Values estimated by a neural network for materials that may not exist (not simulated directly)

Calculations on Fe(110)/LaInO3(100) with ML-r²SCAN+rVV10 with HSE06 band edges yield an electron barrier of 1.0 eV.